Surrogate-model predictions

crystal & system & theory & result \\
\hline
beta-SiC & 1NN complex of one N atom in place of a host C atom with a single Bi atom replacing Si & surrogate HSE06 & binding energy (positive if they attract) (Bi_Si(+1) + N_C(+1) + e⁻ → Bi_Si–N_C(+1)) -0.05 eV \\
alpha-Al2O3 & nearest-neighbour pair of Be at an interstitial site and substitutional Zr on the Al site & ML-HSE06 & stabilization energy of the pair in Zr_Al(-1) + Be_i(0) → Zr_Al–Be_i(-1) 1.46 eV \\
wurtzite GaN & In_Ga-Cl_i pair & ML-predicted HSE06 & binding energy (positive if they attract) (In_Ga(0) + Cl_i(-1) → In_Ga–Cl_i(-1)) 0.23 eV \\
monoclinic hafnium dioxide & complex formed by an interstitial vanadium atom and Zr replacing Hf & estimated DFT-HSE06 & Eb (Fermi energy at mid-gap, energy cost of separating the pair) 0.06 eV \\